Machine-learning estimates, not calculations

* bixbyite In2O3 in Ia-3, Ca on In's site next to Ca on In's site: ML-predicted DFT-HSE06 binding energy (positive if they attract) (Ca_In(-1) + Ca_In(-1) → Ca_In–Ca_In(-2)) -0.46 eV
* monoclinic HfO<sub>2</sub>, defect pair of boron on the hafnium site and titanium on the hafnium site: ML-estimated DFT-HSE06 binding energy (positive if they attract) (B_Hf(+2) + Ti_Hf(0) → B_Hf–Ti_Hf(+2)) 0.44 eV
* monoclinic Ga<sub>2</sub>O<sub>3</sub>, defect pair of rhenium on the gallium site and titanium on the gallium site: ML-predicted DFT-HSE06 binding energy (positive if they attract) (Fermi level at mid-gap) -0.66 eV
* ZnO, defect pair of hafnium on the zinc site and sodium on the zinc site: ML-estimated DFT-HSE06 binding energy (positive if they attract) (between neutral defects) 3.59 eV